At the ML-HSE06 hybrid DFT level, Sm3GaS6 (Pnnm) (remark: 4f levels left out) shows an estimated bandgap energy of 1.60 eV.
According to ML-HSE06 hybrid DFT, Rb18CrAs14O4I10 (P1, No. 1) has an estimated bandgap energy of 1.60 eV.
At the ML-HSE06 hybrid DFT level, Th10V2Cr3Se20 (P31m, No. 157) shows an estimated bandgap energy of 0.18 eV.
According to ML-HSE06 hybrid DFT, CsSr4YAs4 (P2_1/c, No. 14) has an estimated bandgap energy of 1.77 eV.
According to ML-HSE06 hybrid DFT, Ba2B2O5 (Pbam) has an estimated bandgap energy of 5.46 eV.
At the ML-HSE06 hybrid DFT level, AcCoH6 (R-3m, No. 166) shows an estimated bandgap energy of 3.57 eV.
According to ML-GW (G₀W₀@r2SCAN), K2ZrAs2S6 (P-3, No. 147) has an estimated bandgap energy of 2.96 eV.
According to ML-HSE06 hybrid DFT, Li14TiSn9F50 (P2_1/c, No. 14) has an estimated bandgap energy of 2.72 eV.
According to ML-HSE06+D3, Ba6Si3Te13Se5 (P21) has an estimated bandgap energy of 1.32 eV.
According to ML-HSE06 hybrid DFT, C11H20F3GaP2 (P-1, No. 2) has an estimated bandgap energy of 5.75 eV.
At the ML-HSE06 hybrid DFT level, MoHo2 (Pnma) (remark: 4f levels left out) shows an estimated bandgap energy of 0.00 eV.
At the ML-HSE06 hybrid DFT level, LuZrO3F (R3m, No. 160) shows an estimated bandgap energy of 5.89 eV.
According to ML-HSE06 hybrid DFT, Sm8YSn7O24 (I4/mmm) (remark: 4f levels left out) has an estimated bandgap energy of 0.00 eV.
At the ML-HSE06 hybrid DFT level, KTbSnO4 (Pnma, No. 62) (remark: 4f levels left out) shows an estimated bandgap energy of 4.32 eV.
According to ML-HSE06 hybrid DFT, W2OF8 (P2/c, No. 13) has an estimated bandgap energy of 1.59 eV.
According to ML-HSE06 hybrid DFT, SrHo2Te4 (R-3m, No. 166) (remark: 4f levels left out) has an estimated bandgap energy of 1.66 eV.